compound & symmetry & system & functional & remark & result \\
\hline
NaSbO3/LaAlO3 on SrTiO3(001) & - & - & an ML model of a dielectric-dependent hybrid + SOC & this method failed a lab check & electron barrier from the first layer into the second 2.82 eV \\
tetragonal AgAlS₂ (silver aluminum disulfide) & P4̄m2, no. 115 & - & ML-HSE & - & electronic permittivity 5.01 \\
triclinic GdZr₂Ni₆MoAsO₁₈ & P1, no. 1 & - & ML-r²SCAN & - & energy of formation -2.01 eV/atom \\
monoclinic Ba₂LaMoO₆ (401̄) surface & C2/m, no. 12 & from the bulk band edges & ML-HSE & - & ionization energy 3.86 eV \\
a-Si₃₁.₅Ba₂.₇O₆₅.₈ & - & - & ML-r²SCAN & a learned potential made the glass & static dielectric constant 4.84 \\
LiTbBi & Pnma & - & ML-r2SCAN+rVV10 & - & shear modulus 32.4 GPa \\
orthorhombic MgNi₃Mn₂O₈ (123) surface & Imm2, no. 44 & from the bulk band edges & ML-HSE & - & ionization energy 6.57 eV \\
NaBaSb & P63/mmc & (10-12) surface, from the bulk band edges & ML-HSE & - & ionization energy 3.33 eV \\
monoclinic C₆H₂N₁₀O₁₀ & P2₁/c, no. 14 & - & ML-r2SCAN+rVV10 & - & hole mass 10.9 m_e \\
orthorhombic NbPtSc & Cmcm, no. 63 & - & ML-r²SCAN & - & energy of formation -0.79 eV/atom \\
Ta4NbN4 & I4/m & (110) surface & ML-r²SCAN & - & work function 3.17 eV \\
rhombohedral ZnInPTe (011̄8) surface & R3m, no. 160 & - & ML-RPBE & - & adsorption energy of CO by RPBE -0.18 eV \\
tetragonal CePt₂Ge₂ (103) surface & I4/mmm, no. 139 & - & ML-RPBE & - & adsorption energy of H by RPBE 0.11 eV \\
rhombohedral Rb₂VNbO₆ & R3, no. 146 & rubidium interstitial migration, ion charge: 1, path: the easiest & ML-HSE06 on a learned potential's paths & - & migration barrier 0.24 eV \\
tetragonal CaIn₂Te₄ & P4/nbm, no. 125 & - & ML-HSE06+D3 & - & energy of formation -0.78 eV/atom \\
V4ZnC3 & P63/mmc & - & ML-r²SCAN & - & mean linear thermal expansion at 300 K 7.2 ppm/K \\
monolayer Bi2Se3 on Pd(111) & - & - & ML-r2SCAN+rVV10 with HSE06 band edges & this method failed a lab check & electron barrier -0.49 eV \\
monoclinic NbTe₂ (niobium(IV) telluride) & P2₁/m, no. 11 & neutral point defect V_Te, Te-rich & ML-r2SCAN+rVV10 & - & defect formation energy 2.18 eV \\
cubic BeO (beryllia) & F4̄3m, no. 216 & - & ML-r²SCAN & without LO-TO splitting & top optical phonon 732 cm-1 \\
F-43m VFeSb(100) on Fddd Sc2Se3(001) & - & - & ML-r2SCAN+rVV10 & this method failed a lab check & work of separation 1.47 J/m² \\
monoclinic TlInAlI₃ (013) surface & P2₁/m, no. 11 & - & ML-r2SCAN+rVV10 & - & ionization energy 4.86 eV \\
a-Nd₀.₇Zr₀.₃O₁.₆₅ gate dielectric on indium antimonide & - & - & ML-r2SCAN with hybrid band edges & a learned potential made the glass; this method failed a lab check; 4f levels left out & electron barrier 3.05 eV \\
trigonal MnBr₂ (manganese dibromide) & P3̄m1, no. 164 & at 300 K & ML-r2SCAN+U+rVV10 & - & isotopically pure lattice thermal conductivity 3.02 W/(m K) \\
P-3m1 MgI2(0001) on Cmcm Ta3N5(001) & - & - & ML-r2SCAN+rVV10 with HSE06 band edges & - & valence offset (film less substrate) -1.92 eV \\